Surrogate-model predictions

When a complex of a boron atom occupying a carbon site and cobalt substituting for silicon in 4H-SiC [P63mc] is calculated with estimated HSE06, the charge-conserving binding energy for B_C(0) + Co_Si(+1) → B_C–Co_Si(+1) is 1.26 eV.
When Be on interstitial sites [+2] in BAs [F-43m] (zinc-blende) is calculated with surrogate HSE06, the activation energy for migration is 1.13 eV.
We ran estimated HSE06 on Ca on Ge's site next to a vacancy of O in rutile GeO2 (remark: shallow levels aren't counted) and found that its position of the +2/+1 level above the VBM is 0.37 eV.
When Al on Hf's site next to interstitial Na in polar orthorhombic HfO2 is calculated with ML-predicted HSE06 (remark: shallow levels aren't counted), the transition level for -1/-2 relative to the VBM is 5.95 eV.